Predictions of a model fitted to DFT.

At the ML-r2SCAN meta-GGA level, HfS6Sc5 (C2/m, No. 12) shows a √⟨v_F²⟩ of 6.74 ×10⁵ m/s.
According to ML-r2SCAN meta-GGA, Ge3LaNi (R32, No. 155) has a √⟨v_F²⟩ of 5.33 ×10⁵ m/s.
At the ML-r2SCAN meta-GGA level, GeRuSr4 (C2/c, No. 15) shows a √⟨v_F²⟩ of 3.01 ×10⁵ m/s.
According to ML-r2SCAN meta-GGA, NRu3Sc3 (R-3m, No. 166) has a √⟨v_F²⟩ of 3.28 ×10⁵ m/s.
At the ML-r2SCAN+rVV10 level, As3STe4Y8 (R-3m, No. 166) shows a √⟨v_F²⟩ of 5.55 ×10⁵ m/s.
According to ML-r2SCAN meta-GGA, Bi2MgZr6 (P-62m, No. 189) has a √⟨v_F²⟩ of 3.01 ×10⁵ m/s.
According to ML-r2SCAN meta-GGA, CaGaMg6 (Amm2, No. 38) has a √⟨v_F²⟩ of 7.05 ×10⁵ m/s.
According to ML-r2SCAN meta-GGA, In3Mn21Sn20Y4 (Cmmm, No. 65) has a √⟨v_F²⟩ of 2.77 ×10⁵ m/s.